compound, symmetry, method, plasma frequency [eV]
rhombohedral Fe3In3Si2, R3m, ML-r2SCAN, 2.76
rhombohedral CuNiSeTe, R3m, ML-r2SCAN, 4.16
Sc4MgIn3, I4/mmm, ML-r²SCAN+rVV10, 2.75
rhombohedral BaAlIrRhO, R-3, ML-r2SCAN, 2.99
cubic NiZn7, Fm-3m, ML-r2SCAN, 7.95
orthorhombic Sn2SbPd8, Cmmm, ML-r2SCAN, 4.47
Ta9AgGeAsS2, R3m, ML-r2SCAN, 2.51
tetragonal BaNbPdSb2, P4/nmm, ML-r2SCAN, 2.99
tetragonal Hf4Ta3SnAsC4, P4/mbm, ML-r2SCAN, 3.63
Ca4Cu2Al3, C2/m, ML-r2SCAN, 3.38
Ba5Y12Al33, Pmmn, ML-r2SCAN, 2.01
tetragonal Ca2Ir3ZnSn4, P-4m2, ML-r2SCAN, 4.15